Predictions of a model fitted to DFT for real and hypothetical materials:

When a WSi$_{2}$(110) contact to ML SnSe$_{2}$ is calculated with ML-r2SCAN+rVV10, the unrelaxed work of separation is 2.58 J/m².

We ran ML-r2SCAN+rVV10 on a PdBi$_{2}$ contact to ML SnS and found that its unrelaxed work of separation is 0.41 J/m².